Machine-learning estimates, not calculations

Crystal & Method & Remark & Ideal work of separation (W_sep) [J/m²] \\
\hline
orthorhombic LaRh (010) with a cubic Yb (100) overlayer & surrogate r2SCAN+rVV10 & - & 1.39 \\
tetragonal Cu2CdSnS4 (001) with a cubic Li2Te (111) overlayer & surrogate r2SCAN+rVV10 & - & 0.45 \\
tetragonal Mn2Au (103) with a hexagonal Co (0001) overlayer & surrogate r2SCAN+rVV10 & - & 3.69 \\
cubic Cu (100) with a cubic YPt3 (111) overlayer & surrogate r2SCAN+rVV10 & - & 3.45 \\
Pnma Fe3C(010) on P-1 Ca2V2O7(001) & surrogate r2SCAN+rVV10 & this method failed a lab check: work of separation & 1.85 \\
cubic NiO (100) with a tetragonal Hf3Te2 (001) overlayer & surrogate r2SCAN+rVV10 & this method failed a lab check: work of separation & 0.69 \\
P63/mcm Ti5Si3(10-10) on I4/mcm Fe2B(211) & surrogate r2SCAN+rVV10 & - & 4.41 \\
hexagonal Y5Si3 (0001) with a cubic InTe (111) overlayer & surrogate r2SCAN+rVV10 & - & 2.36 \\